Estimates, from a fitted model

For each compound: ML-estimated band gap energy [eV]; ML-estimated Debye θ [kelvin]; ML-estimated volume per atom [Å³ per atom]
Cd0.2Be0.8Se = 3.63 343 18.9
Ag2 Eu1 O4 Sn1 = 2.11 262 15.3
SmCrTe2O = 0.30 229 21
Ga1.98Cr0.02Se3 = 2.08 237 25
Ge3 Mn1 O9 Zr1 = 3.84 446 13.2
Cu1.62Li0.38GeSe3 = 1.23 242 22
EuZnPO = 1.20 312 17.9
Ag2 Cd1 S6 Zn2 Zr1 = 2.03 242 21
Ba1.56Be1.44P2 = 1.28 320 23
Cl4 I2 Rb2 Zr1 = 2.87 143 34
Cr1 Fe1 O6 Sm2 = 1.91 484 11.5
La1.7Nd0.3Se3 = 1.57 239 27
In0.65Ga0.35N = 1.50 450 13.9
Cu3TaS3.33Se0.67 = 2.66 255 20
Sr1.95Ca0.05NiTeO6 = 3.83 391 12.3
BiP0.94As0.06O4 = 3.91 333 13.3